Machine-learning estimates, not calculations

{"compound": "3C-carborundum", "system": "diffusion of interstitial molybdenum, net charge +4", "method": "ML-r2SCAN", "migration barrier [eV]": 2.99}
{"compound": "monoclinic hafnium dioxide", "system": "vacancy-assisted diffusion of substitutional yttrium on hafnium sites, net charge -5", "method": "estimated HSE06", "migration barrier [eV]": 2.69}
{"compound": "ZrO2", "space_group": "P21/c", "system": "Co migration by the interstitial mechanism, monoclinic, charge +3", "method": "surrogate HSE06", "migration barrier [eV]": 3.29}
{"compound": "Al2O3", "space_group": "C2/m", "system": "Ni migration by the vacancy mechanism, θ-phase, on Al's site, paired with a vacancy of Al, charge -4", "method": "surrogate HSE06", "migration barrier [eV]": 2.31}
{"compound": "β-gallia", "system": "diffusion of interstitial helium, net charge 0", "method": "ML-predicted HSE06", "migration barrier [eV]": 0.56}
{"compound": "rhombohedral yttrium oxide fluoride", "system": "diffusion of interstitial niobium, singly positive", "method": "estimated r2SCAN", "migration barrier [eV]": 1.82}
{"compound": "ZrSiO4", "space_group": "I41/amd", "system": "Be migration by the interstitial mechanism, zircon-type, charge +2", "method": "surrogate r2SCAN", "migration barrier [eV]": 0.38}
{"compound": "tetragonal stannous oxide", "system": "diffusion of interstitial tungsten, singly positive", "method": "ML-r2SCAN", "migration barrier [eV]": 1.28}
{"compound": "zinc-blende cadmium(II) telluride", "system": "vacancy-assisted diffusion of substitutional rhenium on cadmium sites, doubly negative", "method": "estimated r2SCAN", "migration barrier [eV]": 1.69}
{"compound": "GaSb", "space_group": "F-43m", "system": "Ni migration by the vacancy mechanism, zinc-blende, on Ga's site, paired with a vacancy of Ga, charge -1", "method": "estimated r2SCAN", "migration barrier [eV]": 1.42}